{"formula": "CdB2Se4", "sg": "I-4", "xc": "ML-hybrid DFT (HSE06)", "estimated E_g^dir (with SOC) [eV]": 3.16}
{"formula": "trigonal K₂Na₁₂Te₇", "sg": "P3̄", "xc": "ML-hybrid DFT (HSE06)", "estimated E_g^dir (with SOC) [eV]": 2.43}
{"formula": "orthorhombic AcGdO₉W₂", "sg": "Pbcn", "xc": "ML-DFT (r2SCAN)", "estimated E_g^dir (with SOC) [eV]": 3.77}
{"formula": "NaTl3Be2F8", "sg": "P-3m1", "xc": "ML-hybrid DFT (HSE06)", "estimated E_g^dir (with SOC) [eV]": 5.34}
{"formula": "monoclinic Ca₆NdO₁₈Pr₂Sb₃", "sg": "P2₁/c", "xc": "ML-DFT (r2SCAN)", "remark": "4f levels left out", "estimated E_g^dir (with SOC) [eV]": 4.32}
{"formula": "monoclinic CaO₈Ti₂W", "sg": "C2/m", "xc": "ML-DFT (r2SCAN)", "estimated E_g^dir (with SOC) [eV]": 2.46}
{"formula": "monoclinic Au₂CaPbS₄", "sg": "C2", "xc": "ML-hybrid DFT (HSE06)", "estimated E_g^dir (with SOC) [eV]": 1.47}
{"formula": "monoclinic Cs₂OTe₂Ti", "sg": "C2/m", "xc": "ML-r²SCAN+rVV10", "estimated E_g^dir (with SOC) [eV]": 1.64}